Estimates, from a fitted model

Columns: ML-estimated static dielectric constant; ML-estimated elastic modulus [GPa]; ML-estimated high-frequency permittivity
Cl9K5Mn | 6.3, 17.1, 2.84
Sr5Ta3.73Nb0.27O15 (P-3m1) | 35, 168, 4.13
MgO3Pb | 13, 173, 4.51
Cu1.6Pd0.4MoO5 | 9, 70, 4.38
B6Ca3Ge2O16 | 9, 156, 2.93
Cr2FeH2O7Y | 14, 191, 4.57
CaEuAlO4 | 15, 194, 3.81
Cd2Cs2F15Mg3Rb3 | 7.5, 78, 2.12
Ba2Cu7F18 | 7.4, 66, 2.46
Sr0.94Ca0.06N2O6 | 5.5, 33.1, 2.47
MgNaO4V | 8, 121, 3.28
NaPr2NdO5 | 24, 131, 4.11
Be0.2Mg0.8S | 11, 98, 4.67
Hf9Li2S24Se3Sn4 | 18, 61, 6.9
BaMoS4 | 11, 30.1, 5.5
Mg0.1TiPb0.9O3 | 100, 112, 5.6
BiMg9O30P7Ti | 9, 155, 2.91
GdScSe3 | 22, 81, 8.6
BaIrO9S3 | 7.2, 53, 3.35
Bi1.96La2.04Ti3O12 | 110, 156, 5.6
Ba2LaS11V3 | 14, 44.2, 6.2
SrHf0.69Ti0.31O3 | 49, 247, 4.32
Fe2LiO5Sm | 23, 174, 5.2
MgNb1.95As0.05O6 | 22, 198, 4.59
BaCa2O6W | 21, 145, 4.01
BaCl2O2 | 8, 32.2, 3.16
Ca3CoNaNb3O12 | 23, 151, 4.26
O4Se4Sm4Zr | 24, 112, 6.7
Br5LaO16Ti (P21/c) | 11, 44.2, 3.70
AgGaO6Se2 | 10, 68, 3.66
Ba2NdNb0.92Ta0.08Sb0.018O6.036 | 43, 146, 4.52
Sr4YB3O10 | 10, 100, 2.97